Calculated results with some random noise added

| Formula | Symmetry | Case | Method | Result |
|---|---|---|---|---|
| BAs | F-43m | Mn migration by the interstitial mechanism, zinc-blende, charge +1, unpaired electrons: 4 | approximate DFT (r2SCAN) | E_mig for 3D diffusion 1.95 eV |
| ZnSe | F-43m | Ar migration by the interstitial mechanism, zinc-blende, charge 0 | approximate DFT (r2SCAN) | E_mig for 3D diffusion 0.94 eV |
| ZrSiO4 | I4_1/amd | migration of the H interstitial, zircon-type, singly positive | approximate hybrid DFT (HSE06) | migration energy barrier along the [0 0 1] direction 0.43 eV |
| BN | P63/mmc | As migration by the interstitial mechanism, hexagonal, charge +1, unpaired electrons: 2 | approximate DFT (r2SCAN) | migration energy for two-dimensional diffusion in the (0 0 1) plane 0.01 eV |
| SiC | F-43m | migration of the Fe interstitial, 3C, net charge 0, unpaired electrons: 2 | approximate DFT (r2SCAN) | E_mig for 3D diffusion 2.89 eV |
| GaN | P63mc | O migration by the interstitial mechanism, wurtzite, charge 0 | approximate DFT (r2SCAN) | migration energy for two-dimensional diffusion in the (0 0 1) plane 1.59 eV |
| HfZrO4 | Pc | Co migration by the interstitial mechanism, ordered ferroelectric, charge 0, unpaired electrons: 1 | approximate DFT (r2SCAN) | migration energy barrier along the [1 0 0] direction 1.62 eV |
| GaP | - | vacancy-mediated Sn diffusion on the Ga sublattice, doubly negative | approximate hybrid DFT (HSE06) | E_mig for 3D diffusion 2.26 eV |